Estimates for ideal, clean interfaces

{"compound": "FeP2(010)/TeO3(0001) junction", "method": "ML-estimated r²SCAN+rVV10", "work of interfacial separation [J/m2]": 3.6}
{"compound": "CdP2(100)/cubic C(110) junction", "method": "ML-estimated r²SCAN+rVV10", "work of interfacial separation [J/m2]": 2}
{"compound": "FePt(001)/PdCu3(111) junction", "method": "ML-estimated r²SCAN+rVV10", "work of interfacial separation [J/m2]": 3.6}
{"compound": "Pt3Sn(111)/NaF(110) (rock salt type) stack", "method": "ML-estimated r²SCAN+rVV10", "remark": "this method failed a lab check: a work of adhesion's change between two substrates", "work of separation (WoS) [J/m2]": 0.8}
{"compound": "NiB(111)/Rh2P(100) junction", "method": "ML-estimated r²SCAN+rVV10", "work of interfacial separation [J/m2]": 4.8}
{"compound": "Pnma Co2Si(001) on R-3c Cr2O3(01-12)", "method": "ML-estimated r²SCAN+rVV10", "remark": "this method failed a lab check: work of separation", "work of interfacial separation [J/m2]": 2}
{"compound": "Pa-3 PdAs2(110) on R3m GeTe(11-20)", "method": "ML-estimated r²SCAN+rVV10", "remark": "this method failed a lab check: work of separation", "work of interfacial separation [J/m2]": 1.3}
{"compound": "Fd-3m ZrMo2(100) on Fd-3m MgSc2S4(100)", "method": "ML-estimated r²SCAN+rVV10", "remark": "this method failed a lab check: work of separation", "work of interfacial separation [J/m2]": 2.8}
{"compound": "Sc3InN(110)/LaZn(111) junction", "method": "ML-estimated r²SCAN+rVV10", "work of interfacial separation [J/m2]": 2.1}
{"compound": "SrGa4(112)/Ta2N(0001) junction", "method": "ML-estimated r²SCAN+rVV10", "work of interfacial separation [J/m2]": 3.1}
{"compound": "AlSb(111)B/GaSb(111)A junction", "method": "ML-estimated r²SCAN+rVV10", "work of interfacial separation [J/m2]": 2.1}
{"compound": "CuAu(101)/V2O5(001) (shcherbinaite type) stack", "method": "ML-estimated r²SCAN+rVV10", "remark": "this method failed a lab check: a work of adhesion's change between two substrates", "work of separation (WoS) [J/m2]": 0.7}